ML-DFT (r2SCAN) predicts that In2Ga (I4/mcm) has an estimated band gap with SOC of 0.00 eV.

ML-r2SCAN+rVV10 predicts that Sr5Al4Br4 (#140) has a wavelength of the dip in reflectivity of 476 nm.

ML-DFT (r2SCAN) gives YHf3TiN2 (#148) an elastic modulus c33 of 257 GPa.

ML-DFT (r2SCAN) gives ScCu2Zn2Ga2 (C2/m) a plasmonic quality factor −ε1/ε2 at 633 nm of 0.22.